Lu–Si(001) interface, with Bi segregation / ML-r2SCAN with HSE06 band edges (remark: this method failed a lab check) / electron Schottky barrier: 0.09 eV